Approximate values from a learned model for known or invented materials:

When a film of orthorhombic KAuO2(011) on hexagonal WC(11-20), lattice match 4 is calculated with ML-r2SCAN+rVV10 (remark: this method failed a lab check), the ideal work of separation (W_sep) is 3.00 J/m². We ran ML-HSE06 on tetragonal WTaMg2O6 (No. 123) and found that its ion-clamped dielectric constant is 5.27.